None of the values below was calculated or measured; each is a machine-learned estimate of what the named method would yield. Some random noise has been added.

In ML-estimated hybrid DFT (HSE06), the attachment energy (one extra neutral interstitial joining a neutral cluster, positive if bound) associated with a dopant-vacancy complex of composition Zn4V in diamond cubic Si (Fd-3m) after capturing Ag at an interstitial site is 2.8 eV.
When the dopant-decorated vacancy InSi2V in diamond-cubic Ge is treated with ML-estimated hybrid DFT (HSE06), the total neutral-cluster binding energy is 1.4 eV.
ML-estimated hybrid DFT (HSE06) binding energy (positive if they attract) (between neutral defects) for Si on Ge's site next to Zn on Ge's site in diamond-cubic Ge (Fd-3m): 0.31 eV.
ML-estimated hybrid DFT (HSE06) | interstitial B next to interstitial Fe in zinc-blende SiGe (F-43m, an ordered alloy) | E_bind (energy cost of separating the pair) for neutral pair from neutral constituents | about 2.5 eV
The ML-estimated hybrid DFT (HSE06) result for the binding energy (positive if they attract) (between neutral defects) of the Sr-Co pair (Sr_Ge–Co_i) in zinc-blende SiGe (an ordered alloy) is 2.5 eV.
The E_bind (energy cost of separating the pair) for neutral defects obtained with ML-estimated hybrid DFT (HSE06) for the C–Ru complex (C_Si–Ru_i) in zinc-blende Si0.5Ge0.5 (F-43m, No. 216, an ordered alloy) is about 0.06 eV.
The ML-estimated hybrid DFT (HSE06) total complex binding energy (summed formation energies of the neutral constituents minus that of the neutral cluster) for a complex of one vacancy and one P and one Ge on adjoining lattice sites in diamond cubic Si (Fd-3m) is 2.1 eV.
The ML-estimated hybrid DFT (HSE06) prediction for the total binding energy (neutral cluster relative to all its separate neutral parts, positive if bound) of the vacancy-dopant cluster Be2AlV in diamond cubic Si (Fd-3m) is 4.40 eV.
